Surrogate-model predictions

P63/mmc Tm(0001) on R-3m RbDyO2(0001) by estimated r²SCAN+rVV10 (remark: this method failed a lab check: work of separation) -> work of separation 0.4 J/m²
film of cubic ZnS (110) on orthorhombic PtO2 (010) by estimated r²SCAN+rVV10 -> work of separation 1 J/m²
film of orthorhombic CsS (101) on hexagonal GaN (11-20) by estimated r²SCAN+rVV10 -> work of separation 0.5 J/m²
film of orthorhombic Cu3Al (100) on GaSe (0001) [P-6m2] by estimated r²SCAN+rVV10 (remark: this method failed a lab check: work of separation) -> work of separation 0.3 J/m²